Surrogate-model predictions

1. hexagonal gallium nitride, complex formed by a fluorine substitutional on nitrogen and a tin substitutional on gallium: ML-HSE06 (remark: shallow levels aren't counted) transition level above valence band (+3/+1) 1.44 eV
2. polar orthorhombic hafnium oxide [Pca21], complex formed by a fluorine interstitial and a nitrogen interstitial: surrogate HSE06 (remark: shallow levels aren't counted) transition level above valence band (0/-2) 2.81 eV
3. monoclinic zirconia, complex formed by a nickel interstitial and a nickel interstitial: surrogate HSE06 binding energy (positive if they attract) (Ni_i(+1) + Ni_i(+2) → Ni_i–Ni_i(+3)) -0.17 eV
4. 4H-SiC [P63mc], Ba on C's site next to O on C's site: ML-predicted HSE06 binding energy (positive if they attract) (between neutral defects) 3.33 eV